Estimates for ideal, clean interfaces

ML-estimated r2SCAN+rVV10 run on orthorhombic TiSi(110)/α-GaF3(01-12) interface (remark: this method failed a lab check: work of separation) finished: work of separation = 1.2 J/m²
ML-estimated r2SCAN+rVV10 run on La(001) on LaOBr(001) (matlockite structure) (remark: this method failed a lab check: a work of adhesion's change between two substrates) finished: work of separation = 0.62 J/m²